Machine-learning estimates, not calculations

A N–Li defect pair (N_C–Li_i) in 4H-SiC was studied in ML-estimated HSE, where its binding energy (positive if they attract) (N_C(+1) + Li_i(-1) → N_C–Li_i(0)) equals 1.18 eV.